Surrogate-model predictions

Task: estimate the ML-HSE06 result for Fe on Al's site next to interstitial F in α-Al2O3 (remark: shallow levels aren't counted).
Answer: transition level above valence band (+1/0) 1.03 eV